Surrogate-model predictions

Q: What does ML-HSE06 give for tantalum at an aluminum site beside a Mg_Al substitution in α-Al2O3 (remark: shallow levels aren't counted)?
A: The ε(0/-1) − E_V is 6.36 eV.